# Approximate values from a learned model for materials that may not exist (not first-principles results)

Calculations on Oᵢ in Si(RuO₃)₂ (space group #14) with ML-DD-RSH-CAM (remark: further charges may be stable) yield a donor level (+/0) above Ev of 1.00 eV. Calculations on SiO₂/HfO₂ (amorphous, oxide dipole layer with Zr/Yb = 75/25) with ML-DFT-r2SCAN (remark: a learned potential made the glass; this method failed a lab check; the HfO2 is largely crystalline) yield a Vth change of -0.101 V. With ML-r²SCAN+rVV10, we obtain for amorphous Mn45Al32Hf23 oxide (remark: a learned potential made the glass) an elastic modulus (E) of 90 GPa. With ML-r²SCAN+rVV10 with HSE06 band edges, we obtain for V₃B₄ (112)/NaInSe₂ (11-20), fit 2 (remark: this method failed a lab check) an n-type SBH of -0.08 eV. With ML-DFT-r2SCAN, we obtain for MgAg₃Al (space group #123) an electrical resistivity at 300 K of 6.0 micro-ohm cm. Calculations on Tl6Sn2O7 (space group R-3) with ML-r²SCAN+rVV10 yield a shear modulus of 17.6 GPa. With ML-r²SCAN+rVV10, we obtain for Pnma MgB4(101) on 4H SiC(11-20) (remark: this method failed a lab check) an interfacial work of separation of 2.69 J/m². Calculations on ZrN (001) (rock salt structure) covered by Pd (001) with ML-r²SCAN+rVV10 (remark: this method failed a lab check) yield an interfacial work of separation of 3.61 J/m². With ML-r²SCAN+rVV10, we obtain for Rb₃Y₂BiSe₆ (space group #12) a hole effective mass of 1.45 m_0. With ML-r²SCAN+U+rVV10, we obtain for Nb₃Al₂InO₉ (space group #4) a shear modulus of 75 GPa. Calculations on Li3VO4 (space group Pc) with ML-r²SCANh yield a static k value of 5.98. With ML-r²SCAN+rVV10, we obtain for monolayer PbI2 on NiSi2(110) a work of separation without relaxation of 0.26 J/m². Calculations on Tl3Mn2F7 (space group I4/mmm) with ML-DFT-r2SCAN yield an electron effective mass m* of 0.55 m_0. Calculations on V(Pb) in Cs₂Pb₂O₃ (space group #199) (growth conditions most conducive to defect formation) with ML-r²SCAN+rVV10 with HSE06 band edges (remark: further charges may be stable) yield an E_form (EF at midgap) of 1.60 eV. Calculations on amorphous SiAsP (atomic ratio Si:As:P = 43:49:8) with ML-r²SCAN+rVV10 (remark: a learned potential made the glass) yield an elastic modulus (E) of 58 GPa. Calculations on amorphous AsSbTeSeS (atomic ratio As:Sb:Te:Se:S = 42:8:36:10:4) with ML-DFT-HSE06 (remark: a learned potential made the glass) yield a predicted bandgap energy with band tails omitted of 1.49 eV.